Estimates from a network trained on simulations (not calculations):

cesium telluride Cs<sub>2</sub>Te<sub>3</sub> [Cmc2<sub>1</sub>, #36], (100) facet, from the bulk band edges
functional: ML-r2SCAN+rVV10
ionization potential: 4.32 eV